# Learned estimates of DFT results for known or invented materials

We ran ML-DD-RSH-CAM with spin-orbit coupling on Ba2BeN2 in C2/m and found that its estimated VBM–CBM gap is 2.01 eV.

When PbErCuSe3 in Pnma, no. 62 is calculated with an ML model of an optimally tuned hybrid with spin-orbit coupling (remark: 4f levels left out), the estimated VBM–CBM gap is 1.81 eV.

When C10H8N4O2 in P21/c, no. 14 is calculated with ML-HSE06, the estimated VBM–CBM gap is 3.59 eV.

When SnH2F4 in Cc is calculated with ML-HSE06, the estimated VBM–CBM gap is 5.79 eV.

When Na4Rb2BiSb in P-6m2, no. 187 is calculated with ML-HSE06, the estimated VBM–CBM gap is 0.51 eV.

When InCuMgSiTe4 in I-4 is calculated with ML-HSE06 with spin-orbit coupling, the estimated VBM–CBM gap is 1.31 eV.

We ran ML-HSE06 on RbCuNpO6 in P312, no. 149 and found that its estimated VBM–CBM gap is 2.29 eV.

When V3H9Rh3Br2F20 in C2/c, no. 15 is calculated with ML-HSE06, the estimated VBM–CBM gap is 1.77 eV.

When Bi6OsIr10 in P-1, no. 2 is calculated with ML-HSE06, the estimated VBM–CBM gap is 0.00 eV.

When Cd3GaCo2CuTe7 in Pnnm is calculated with ML-HSE06 with spin-orbit coupling, the estimated VBM–CBM gap is 1.01 eV.

We ran ML-GW (G0W0 from r²SCAN) on ZnMnO2 in C2/m and found that its estimated VBM–CBM gap is 1.93 eV.

We ran ML-HSE06 on Ca2HfZr15Au3O14 in P1, no. 1 and found that its estimated VBM–CBM gap is 0.00 eV.

When Cs2WO3(SeO3) in Pnma, no. 62 is calculated with ML-HSE06, the estimated VBM–CBM gap is 5.06 eV.

We ran ML-HSE06 on Cd4Te3S in Pmn21, no. 31 and found that its estimated VBM–CBM gap is 1.60 eV.

When Sr3Ca9Cr4O24 in C2/m, no. 12 is calculated with ML-GW (G0W0 from r²SCAN), the estimated VBM–CBM gap is 2.21 eV.

We ran ML-HSE06 on ScMn2H6 in F-43m, no. 216 and found that its estimated VBM–CBM gap is 1.87 eV.

We ran ML-HSE06 on La3LiTe2 in C2/c, no. 15 and found that its estimated VBM–CBM gap is 0.00 eV.

When RbMoO3Br in P21/c, no. 14 is calculated with ML-HSE06, the estimated VBM–CBM gap is 4.09 eV.

We ran ML-HSE06 with spin-orbit coupling on Mg2CdSe3 in R-3m, no. 166 and found that its estimated VBM–CBM gap is 1.56 eV.

We ran ML-HSE06 on AgPdSe3 in C2/m, no. 12 and found that its estimated VBM–CBM gap is 0.00 eV.

We ran ML-HSEsol on Sr4Sn10O23F2 in C2 and found that its estimated VBM–CBM gap is 3.78 eV.

When K5Dy4Si4O16F in I-4, no. 82 is calculated with ML-HSE06 (remark: 4f levels left out), the estimated VBM–CBM gap is 6.71 eV.

We ran ML-HSE06 on CaBr2·2H2O in Pbcn and found that its estimated VBM–CBM gap is 6.01 eV.

We ran ML-HSE06 on Hf3Ni8Zn5 in Pm-3m, no. 221 and found that its estimated VBM–CBM gap is 0.00 eV.

We ran ML-HSE06 on Rb6W2O9 in I4/m, no. 87 and found that its estimated VBM–CBM gap is 4.24 eV.

We ran ML-HSE06 on Mg2Ga2Se3S2 in P-3m1 and found that its estimated VBM–CBM gap is 1.86 eV.

When TaBi7H2 in C2/m, no. 12 is calculated with ML-HSE06, the estimated VBM–CBM gap is 0.00 eV.

When Si16H12N6O2 in P21/c is calculated with ML-HSE06, the estimated VBM–CBM gap is 2.79 eV.

We ran ML-HSE06 on YSc3Rh4Te4 in P-1, no. 2 and found that its estimated VBM–CBM gap is 0.85 eV.

When Cs2InBi in I41cd, no. 110 is calculated with an ML model of an optimally tuned hybrid with spin-orbit coupling, the estimated VBM–CBM gap is 1.04 eV.

We ran ML-G0W0 with spin-orbit coupling on K2AsBi in Cmcm, no. 63 and found that its estimated VBM–CBM gap is 0.74 eV.

We ran ML-HSE06 on Mg2HfTiN4 in P2/m, no. 10 and found that its estimated VBM–CBM gap is 1.54 eV.